Estimated by a model fitted to DFT

{"compound": "wurtzite AlN", "space_group": "P63mc", "system": "lithium replacing an aluminum atom next to an oxygen atom at an interstitial site", "method": "ML-HSE06", "remark": "shallow levels aren't counted", "-1/-2 charge-state transition energy above the VBM [eV]": 2.23}
{"compound": "monoclinic HfO2", "space_group": "P21/c", "system": "Y_Hf-Co_i pair", "method": "ML-estimated HSE06", "remark": "shallow levels aren't counted", "+2/+1 charge-state transition energy above the VBM [eV]": 1.57}
{"compound": "θ-Al2O3", "system": "Be at an Al site next to an extra, interstitial K atom", "method": "ML-predicted HSE06", "remark": "shallow levels aren't counted", "transition level for +1/0 relative to the VBM [eV]": 0.52}
{"compound": "zinc-blende ZnSe", "system": "single Be interstitial next to one Re atom in place of a host Zn atom", "method": "ML-estimated HSE06", "remark": "shallow levels aren't counted", "ε(+3/+2) above the valence band maximum [eV]": 0.67}
{"compound": "diamond (C)", "system": "first-neighbour pair formed by one Te atom in place of a host C atom and a single Ni interstitial", "method": "ML-predicted HSE06", "remark": "shallow levels aren't counted", "0/-1 level, VBM-referenced [eV]": 4.53}
{"compound": "diamond cubic Si", "space_group": "Fd-3m", "system": "In_Si-Mg_Si complex", "method": "estimated HSE06", "remark": "shallow levels aren't counted", "+1/0 level, VBM-referenced [eV]": 0.08}
{"compound": "wurtzite ZnO", "space_group": "P63mc", "system": "V_Zn-F_i pair", "method": "ML-predicted HSE06", "remark": "shallow levels aren't counted", "transition level above valence band (+1/0) [eV]": 0.35}
{"compound": "rutile SnO2", "space_group": "P42/mnm", "system": "As_Sn-C_O pair", "method": "ML-estimated HSE06", "remark": "shallow levels aren't counted", "+5/+3 ionization level above the VBM [eV]": 1.35}
{"compound": "hexagonal La2O3", "system": "N_O-F_i complex", "method": "estimated HSE06", "remark": "shallow levels aren't counted", "transition level for -1/-2 relative to the VBM [eV]": 2.52}
{"compound": "cubic InP", "space_group": "F-43m", "system": "O on P's site next to Y on In's site", "method": "ML-estimated HSE06", "remark": "shallow levels aren't counted", "transition level above valence band (+1/0) [eV]": 1.11}
{"compound": "β-Si3N4", "space_group": "P63/m", "system": "V_Si defect immediately neighbouring Br occupying one N site", "method": "surrogate HSE06", "remark": "shallow levels aren't counted", "thermodynamic 0/-2 level above the valence band [eV]": 2.95}
{"compound": "Ge-I", "system": "As_Ge-Br_Ge complex", "method": "ML-HSE06", "remark": "shallow levels aren't counted", "E(+2/+1) − E_VBM [eV]": 0.35}
{"compound": "HfZrO4", "space_group": "Pc", "system": "Te_O-Y_Hf pair, an ordered alloy", "method": "ML-estimated HSE06", "remark": "shallow levels aren't counted", "thermodynamic +5/+3 level above the valence band [eV]": 1.06}
{"compound": "sinoite (Si2N2O)", "system": "Sc atom occupying a Si site beside Cl replacing a N atom", "method": "ML-estimated HSE06", "remark": "shallow levels aren't counted", "+1/-1 level relative to the VBM [eV]": 4.42}
{"compound": "wurtzite BeO", "space_group": "P63mc", "system": "Sc_Be-Sr_Be pair", "method": "ML-predicted HSE06", "remark": "shallow levels aren't counted", "ε(+1/-1) referenced to the valence band edge [eV]": 7.58}
{"compound": "rutile TiO2", "space_group": "P42/mnm", "system": "Cu_Ti-N_i pair", "method": "ML-HSE06", "remark": "shallow levels aren't counted", "+4/+3 level, VBM-referenced [eV]": 0.21}